Estimates, from a fitted model

For each compound: ML-estimated volume per atom [Å³ per atom]; ML-estimated bulk modulus [GPa]; ML-estimated room-temperature thermal conductivity [W m⁻¹ K⁻¹]; ML-estimated formation enthalpy [eV/atom]; ML-estimated Vickers hardness [GPa]
LiDyPd6O8 is 11.59 193 5.1 -1.29 7.7
GaV2Pr2O is 18.75 92 2.29 -1.14 5.6
CrCd is 17.50 83 15.5 0.11 1.7
NaPdSeO4F is 14.13 35.7 2.50 -1.26 3.0
Pd3Na4Rb2Cl12O24 is 16.48 20.2 1.33 -0.58 1.4
VNaRb2O4 is 17.67 37.5 1.11 -2.34 2.2